formula & method & ΔG$_{seg}$ (bulk → GB) [eV] \\
\hline
Rh(Be) alloy at 650 K & ML-r²SCAN & -0.59 \\
Al(Cd) alloy at 550 K & ML-r²SCAN & -0.38 \\
Al(La) alloy at 700 K & ML-r²SCAN & -1.80 \\
Cu(Tc) alloy at 550 K & ML-r²SCAN & -0.30 \\
Pt(W) alloy at 600 K & ML-r²SCAN & -0.03 \\
Ag(Bi) alloy at 850 K & ML-r²SCAN & -0.30 \\
Ti(Ta) alloy at 600 K & ML-r²SCAN & -0.21 \\
Cr in Cu at 650 K & ML-r²SCAN & -0.30 \\
Al(S) alloy at 750 K & ML-r²SCAN & -1.03 \\
Pd(Al) alloy at 750 K & ML-r²SCAN & -0.16 \\
K solute in hcp Co at 400 K & ML-r²SCAN & -1.77 \\
Li in Cu at 900 K & ML-r²SCAN & -0.23 \\
As in Cu at 500 K & ML-r²SCAN & -0.62 \\
Pt(Hg) alloy at 550 K & ML-r²SCAN & -0.35 \\
Cu(Se) alloy at 400 K & ML-r²SCAN & -0.86 \\
Y in Pd at 900 K & ML-r²SCAN & -0.38 \\